# Output of a DFT surrogate (not first-principles results)

When a (112) slab of Al5IrSc [P4/mmm, tetragonal] is calculated with an ML model of the study of adsorption in HSE06+D4 (starting from r2SCAN's structures), the ΔE_ads of H (HSE06-D4) is -0.95 eV.